In place of calculations or measurements, all entries below give a machine-learned model's estimate of what the named method would yield. Some random noise has been added.

Surrogate HSE06 hybrid DFT pairing energy (energy released on pairing) for neutral pair from neutral constituents for a vacancy of Zn next to N on Te's site in ZnTe (F-43m): 0.06 eV.
The surrogate HSE06 hybrid DFT data give the binding energy (positive if they attract) (between neutral defects) for the (Cu_i + Cl_F) complex in cubic CaF2 as -0.2 eV.
The table lists the surrogate r2SCAN meta-GGA interface segregation energy (lowest-energy interface site minus semiconductor bulk site) for the S_i defect sitting between the Mg (hcp) film and the Si(110) surface (remark: an idealized interface) as -3.68 eV.
The value we adopt for the surrogate HSE06 hybrid DFT binding energy (positive if they attract) (between neutral defects) of the Cu(i)–N(i) center in diamond cubic Si (#227) is about 1.8 eV.
As for Ag on the Te sublattice and an added Na atom on top of the layer in adjacent positions in the single-layer MoTe2 lattice, the association energy (energy released on pairing, with all species neutral) with surrogate HSE06 hybrid DFT comes out at 1.57 eV.
The segregation energy obtained with surrogate r2SCAN meta-GGA for Ti at an interstitial site placed at the Mo3Si-on-Ge(110) interface (remark: an idealized interface) is -2.66 eV.
System: the Hf-on-Mo substitution and a single Ti atom replacing Mo on neighbouring sites in single-layer MoSe2; functional: surrogate HSE06 hybrid DFT; pair stabilization energy (energy saved by combining two neutral defects into a neutral complex): 0.9 eV.
As for Mo at a substitutional site adjacent to B at a substitutional site (Mo_Si–B_Si) in diamond cubic Si (No. 227), the binding energy of the complex (neutral pair from neutral constituents, energy released on pairing) with surrogate HSE06 hybrid DFT comes out at 0.4 eV.
The value we adopt for the surrogate r2SCAN+rVV10 relaxed interfacial work of separation of Cu(111) deposited over 11.5 S atoms per square nanometre on trigonal boria-structured B2O3(01-11) (remark: this method failed a lab check: a work of adhesion's change between two substrates) is 0.65 J/m^2.
We consider a single Pd interstitial at the interface of Si(111) with an overlayer of Ir2Si (Co2Si type) (remark: an idealized interface), for which the surrogate r2SCAN meta-GGA dopant segregation energy (best interface site relative to the semiconductor interior, negative if the interface is preferred) is about -1.5 eV.
The pair binding energy (isolated defects minus complex) for neutral defects that surrogate HSE06 hybrid DFT assigns to the S-F pair (S<sub>i</sub>–F<sub>i</sub>) in Si is 1.3 eV.
In the surrogate r2SCAN meta-GGA description of W(110) on molybdenum disilicide-structured WSi2(101) with a sheet density of 1.4e15 Mn atoms per cm² between them (remark: not checked against measurements), the relaxed film-substrate work of separation is 4.8 J/m^2.
The surrogate r2SCAN meta-GGA number for the energy of segregation (dopant at the optimal interface site minus dopant in the semiconductor) of the Au interstitial at the boundary between Si(100) and a film of amorphous Nb2O5 (remark: an idealized interface; a learned potential made the glass) is -3.14 eV.
Within surrogate HSE06 hybrid DFT, the interstitial detachment energy (cost of moving the added interstitial far from the cluster, all species neutral) for Mo at an interstitial site attached to the vacancy-centred InV cluster in diamond-cubic Ge (Fd-3m) comes to 2.5 eV.
Within the surrogate r2SCAN meta-GGA approximation, the relaxed work of separation (cost per unit area of detaching the film, with the impurity on the more favourable face) for Au(111)/rock salt-structured KCl(001) with Cl at an areal density of 6.9 nm^-2 between film and substrate (remark: not checked against measurements) takes the value 0.1 J/m^2.
We report the surrogate HSE06 hybrid DFT interstitial trapping energy (energy before capture minus energy after, neutral charge states throughout) for a single Ru interstitial attached to a monovacancy with two B substituted in its first shell in α-Ge as 4.88 eV.
With surrogate HSE06 hybrid DFT, the interstitial binding energy (relative to the existing neutral cluster and a distant neutral interstitial, positive if bound) for Sc at an interstitial site attached to a monovacancy with one Se substituted in its first shell in diamond cubic Si (Fd-3m) is about 3.25 eV.
